Neural-network predictions for possibly hypothetical materials (not first-principles results).

Calculations on a Pt$_2$Si(101)/Mg$_2$Ge(110) stack with ML-r2SCAN+rVV10 with HSE06 band edges (remark: this method failed a lab check) yield a φ$_{Bn}$ of 0.20 eV.
Calculations on the Na(111)/NiSi(011) interface, lattice match 4 with ML-r2SCAN+rVV10 (remark: this method failed a lab check) yield a work of separation per unit area of 1.57 J m-2.
With ML-r2SCAN+U, we obtain for a V$_{Ag}$[0] center in triclinic AgMoF$_6$ (space group P$\bar{1}$) (Ag-rich limit) an E$_{form}$ of 1.14 eV.
Calculations on the (3 0 1) face of tetragonal Cr$_4$Ir$_5$ (space group I4/mmm) with ML-RPBE yield a DFT (RPBE) adsorption energy for S* of -2.18 eV.
With ML-DFT (r2SCAN), we obtain for Sr/Pd site exchange in trigonal LiSrPd$_2$As$_2$ (space group P$\bar{3}$m1) (charge: 0) an energy cost of swapping two nearby atoms of 3.35 eV.
Calculations on monoclinic Ca$_5$GeSe$_6$ (space group C2/m) with ML-r2SCAN+rVV10 (remark: without LO-TO splitting) yield a highest Γ-point phonon frequency of 234 1/cm.
Calculations on a Ti$_{Zr}$ center in tetragonal Ra$_8$Hf$_3$Zr$_3$Ti$_2$O$_{24}$ (space group P4/mmm) (optimal growth conditions for forming the defect) with ML-r2SCAN with HSE06 band edges (remark: further charges may be stable) yield a formation energy with the Fermi level at midgap of 0.17 eV.
Calculations on NaSmGeO4 (space group Pnma) with ML-DFT (r2SCAN) (remark: without LO-TO splitting) yield a highest Γ-point phonon frequency of 829 1/cm.
Calculations on the interface between MnTa and amorphous HfO$_2$, interfacial oxygen 4.5 nm⁻² with ML-DFT (r2SCAN) (remark: a learned potential made the glass; this method failed a lab check) yield an effective work function (EWF) of 4.10 eV.
With ML-DFT (r2SCAN), we obtain for hexagonal Mg$_{14}$CuSb (space group P$\bar{6}$m2) an α$_V$/3 at room temperature of 21.4 ppm/°C.
Calculations on tetragonal LaNiPdSb$_2$ (space group P4/nmm) with ML-DFT (r2SCAN) yield a bare plasma frequency ω$_{pl}$ of 3.69 eV.
With ML-r2SCAN+rVV10, we obtain for the (001) surface of Au2VSb (space group Pmmn) a surface energy γ of 0.84 J m-2.
With ML-r2SCAN+rVV10 with HSE06 band edges, we obtain for the BaTiF$_6$(10$\bar{1}$0)/Sb$_2$Te$_3$(0001) heterojunction a hole barrier from BaTiF$_6$ into Sb$_2$Te$_3$ of -5.82 eV.
Calculations on the (1 1 0) face of orthorhombic Sr$_2$ZrO$_4$ (space group Pbam) with ML-DFT (r2SCAN) yield an ionization energy of 3.64 eV.
With ML-r2SCAN, from the Fermi surface, we obtain for hexagonal nickel carbide (space group P6$_3$22) a mean free-carrier plasma frequency ω$_{pl}$ of 3.75 eV.
Calculations on orthorhombic PdB$_4$ (space group Pnnm) with ML-DFT (r2SCAN) yield a bare plasma frequency ω$_{pl}$ of 3.35 eV.
Calculations on the interface between largely disordered MgNb and amorphous ZrO$_2$, interfacial oxygen 2 nm⁻² with ML-DFT (r2SCAN) (remark: a learned potential made the glass; this method failed a lab check) yield an effective work function (EWF) of 3.50 eV.
Calculations on monoclinic Ta$_3$Zn$_7$B$_6$Pb$_8$O$_{30}$ (space group P2$_1$/c) with ML-DFT (r2SCAN) yield a shear elastic modulus of 36.4 GPa.
Calculations on the (010) surface of Hf4Sc6Al5Au15 (space group Pmm2) with an ML model of the study of adsorption in HSE06+D4 (starting from r2SCAN's structures) yield an O* adsorption energy ΔE$_{ads}$ (hybrid DFT, HSE06+D4) of -1.88 eV.
Calculations on amorphous Hf$_{0.5}$Zr$_{0.5}$O$_{1.45}$N$_{0.36}$ on GaN with ML-r2SCAN with hybrid band edges (remark: a learned potential made the glass; this method failed a lab check) yield an electron barrier height of 1.01 eV.
Calculations on a Mn$_{Al}$ center in tetragonal aluminium vanadate (space group I$\bar{4}$) (optimal growth conditions for forming the defect) with ML-r2SCAN with HSE06 band edges (remark: further charges may be stable) yield a formation energy with the Fermi level at midgap of 1.09 eV.
With ML-DFT (r2SCAN), we obtain for amorphous Al36Ba36Hf28 oxide (remark: a learned potential made the glass) an ε(0) of 12.9.
With ML-r2SCAN+rVV10 with HSE06 band edges, we obtain for a Cs(110)/WS$_2$(0001) stack (remark: this method failed a lab check) a φ$_{Bn}$ of 0.35 eV.
With ML-DFT (r2SCAN), we obtain for rhombohedral NaSr$_2$LiCu$_2$Ni$_2$P$_4$ (space group R3m) a shear elastic modulus of 41.2 GPa.